Machine-learning estimates for known or invented materials (not simulated directly)

formula; space group; theory; result
ordered Ba0.5Sr0.5Zn2; No. 47; ML-DFT (r2SCAN); free-carrier plasma frequency 4.53 eV
NiLaP; No. 4; ML-DFT (r2SCAN); free-carrier plasma frequency 1.14 eV
CoMnY2; No. 38; ML-DFT (r2SCAN); free-carrier plasma frequency 1.95 eV
InAgLa2; No. 225; ML-DFT (r2SCAN); free-carrier plasma frequency 2.66 eV
Pt6Ni4Zn3Ta3Y3; No. 8; ML-DFT (r2SCAN); free-carrier plasma frequency 2.51 eV
Ag6MgLi; No. 225; ML-DFT (r2SCAN); free-carrier plasma frequency 7.92 eV
GaCu3S4; No. 31; ML-DFT (r2SCAN); free-carrier plasma frequency 2.93 eV
PbMgEu; No. 62; ML-DFT (r2SCAN); free-carrier plasma frequency 1.42 eV
CuBa2Li; No. 63; ML-DFT (r2SCAN); free-carrier plasma frequency 2.31 eV
Ba3Cu3GeSi2; P-62m; ML-DFT (r2SCAN); free-carrier plasma frequency 2.81 eV
LaRhAl4Si2; P4/mmm; ML-DFT (r2SCAN); free-carrier plasma frequency 3.51 eV
Fe2CuP4Ir; Pc; ML-DFT (r2SCAN); free-carrier plasma frequency 2.21 eV
La4C2Sb; I-42d; ML-DFT (r2SCAN); free-carrier plasma frequency 1.65 eV
Pt4Pd5Mn; No. 160; ML-DFT (r2SCAN); free-carrier plasma frequency 5.07 eV
Pd8Mg2Si; No. 71; ML-DFT (r2SCAN); free-carrier plasma frequency 4.38 eV
YHfN2; No. 194; ML-DFT (r2SCAN); free-carrier plasma frequency 4.27 eV
ZrLu2N2; No. 64; ML-DFT (r2SCAN); intraband plasma energy at the r2SCAN level 3.12 eV
AlIrMnNb; No. 119; ML-DFT (r2SCAN); free-carrier plasma frequency 2.49 eV
Ru6Ta5Ge; No. 71; ML-DFT (r2SCAN); free-carrier plasma frequency 3.04 eV
Pb6RhN2Se3; Cm; ML-r2SCAN+rVV10; free-carrier plasma frequency 1.64 eV
Tm3O; No. 229; ML-DFT (r2SCAN); free-carrier plasma frequency 2.56 eV
TaZr8Hf2N10; No. 62; ML-DFT (r2SCAN); free-carrier plasma frequency 4.88 eV
Hf4TaC5; R-3m; ML-DFT (r2SCAN); free-carrier plasma frequency 4.47 eV
Al4Sc5La2; No. 164; ML-DFT (r2SCAN); free-carrier plasma frequency 2.09 eV
Pt3Ru9V2Al20Ca3; No. 63; ML-DFT (r2SCAN); free-carrier plasma frequency 2.29 eV
Pt6Co9Fe26Mn6; No. 15; ML-DFT (r2SCAN); free-carrier plasma frequency 3.72 eV
Hf6CoMg2; P-62m; ML-DFT (r2SCAN); free-carrier plasma frequency 2.95 eV
GaSc4Te; No. 62; ML-DFT (r2SCAN); free-carrier plasma frequency 1.58 eV
Hf3AlCoSi2Sn2Ru; No. 160; ML-DFT (r2SCAN); free-carrier plasma frequency 2.02 eV
TaEu3O6; No. 148; ML-DFT (r2SCAN); free-carrier plasma frequency 0.31 eV
Ga7Pd12Sr2; No. 174; ML-DFT (r2SCAN); free-carrier plasma frequency 3.09 eV
Pb2IrZr2; No. 129; ML-DFT (r2SCAN); free-carrier plasma frequency 3.46 eV